Predictions of a model fitted to DFT for possibly hypothetical materials (not simulated directly).

We ran ML-r2SCAN on C22H20CaN6O10 [P-1] and found that its r2SCAN gap without the coupling is 2.51 eV. When a SrGa4(112)/cubic ZnS(110) Schottky contact is calculated with ML-r²SCAN+rVV10 with HSE06 band edges (remark: this method failed a lab check), the hole barrier is 1.97 eV. We ran ML-r2SCAN on Ti2ZnIr [Fm-3m] and found that its absorption of a small sphere in water (700 to 1350 nm) is 4.50 μm²/μm³. When AgSr5Al4 [C2/m] is calculated with ML-r2SCAN, the lowest plasma frequency is 1.61 eV. When Ni24Ag4PdAu7 [P1] is calculated with ML-r2SCAN, the bulk over shear modulus is 3.00. When SrNi3Al2 [Cmcm] is calculated with ML-r2SCAN, the interband ε2 (0.75 eV) is 56. When HgInAsSe [R3m] is calculated with ML-r²SCAN+rVV10, the Poisson ratio is 0.338. When CaWN4 [P3m1] is calculated with ML-r2SCAN, the predicted least direct gap with spin-orbit coupling is 1.10 eV. When Li8LaGdYO8 [R-3] is calculated with ML-r2SCAN, the interband ε2 (1.25 eV) is 1.62. We ran ML-r2SCAN on LiZnScF6 [Imma] and found that its distance to the next valence band is 0.206 eV. We ran ML-HSE06 + SOC on GaAs/In0.125Al0.875As on In0.375Al0.625As(001) and found that its predicted first layer's gap is 0.81 eV. We ran ML-r2SCAN on ScNb3Mn4 [Pm] and found that its reflectance (450 nm) is 53.0 %.